Properties predicted by machine learning:

[ML-r2SCAN+rVV10] Pd13Te3 (100) on GdTaO4 (010) (remark: this method failed a lab check): work of separation = 0.80 J/m2